ML estimates for known or invented materials.

At the ML-DFT (r2SCAN) level, YNi2GeP (space group I4mm) shows a stiffness matrix element C66 of 56.5 GPa.
At the ML-DFT (r2SCAN) level, ScZr2Mo (space group P4/mmm) shows a stiffness matrix element C66 of 32.0 GPa.
At the ML-DFT (r2SCAN) level, Pd4Pt3Al (space group I4/mmm) shows a stiffness matrix element C66 of 87.8 GPa.
According to ML-DFT (r2SCAN), ErNi4Al8 (space group I4/mmm) has a stiffness matrix element C66 of 88.0 GPa.
At the ML-r2SCAN+rVV10 level, CaSr2Ga2Sb4 (space group C2/m) shows a stiffness matrix element C66 of 20.3 GPa.
According to ML-r2SCAN+rVV10, Tl2H8N4I6Hg (space group P-1) has a stiffness matrix element C66 of 5.7 GPa.
At the ML-DFT (r2SCAN) level, W4RuCu (space group P4/mmm) shows a stiffness matrix element C66 of 137.3 GPa.
According to ML-r2SCAN+rVV10, Rb2P2O6 (space group Pnma) has a stiffness matrix element C66 of 12.2 GPa.